These notes report only estimates from a machine-learned model of what the named methods would give, not calculations or measurements. Some random noise has been added.

Note that the ML-estimated r²SCAN minimum segregation energy (interface minus semiconductor interior, at the most favourable site) for an interface between VSi2 and Si(110) containing a substitutional beryllium atom (remark: an idealized interface) is -1.69 eV.
The ML-estimated r²SCAN number for the energy of segregation (dopant at the optimal interface site minus dopant in the semiconductor) of arsenic on a host lattice site where IrSi meets SiGe(110) (remark: an idealized interface) is -0.8 eV.
ML-estimated r²SCAN predicts the bulk-to-interface transfer energy (dopant energy at the best interface site minus that in the semiconductor) for gold at an interstitial site at the interface between NiGe and Si(111) (remark: an idealized interface) to be -2.0 eV.
Within the ML-estimated r²SCAN approximation, the interfacial dopant segregation energy for the Co_i defect at the buried interface of Pd-covered SiGe(110) (remark: an idealized interface) takes the value about -2.4 eV.
For an interface between MoN and Si(001) containing the Mo_i defect (remark: an idealized interface), we find the ML-estimated r²SCAN best-site segregation energy to be -1.5 eV.
Here the interface segregation energy for substitutional boron at the interface of Si(110) with an overlayer of ScGe (remark: an idealized interface) is given by ML-estimated r²SCAN as -1.2 eV.
Estimated segregation energy (best interface site versus semiconductor bulk, negative values favour pile-up) for a substitutional carbon atom in the interfacial region of Pd5In3/Ge(001) (remark: an idealized interface) (ML-estimated r²SCAN): about -0.3 eV.
The ML-estimated r²SCAN number for the segregation energy (minimum dopant energy over interface sites minus its energy within the semiconductor) of the PtGe/Si(001) interface with interstitial copper (remark: an idealized interface) is -1.6 eV.
The table lists the ML-estimated r²SCAN segregation energy per dopant atom for interstitial hafnium at the interface of Si(110) with an overlayer of ScSn2 (remark: an idealized interface) as -1.9 eV.
Here the segregation energy (dopant energy at the best interface site minus that inside the semiconductor) for a single selenium atom replacing Si at the HfGe (FeB type)/Si(111) interface (remark: an idealized interface) is given by ML-estimated r²SCAN as -2.1 eV.
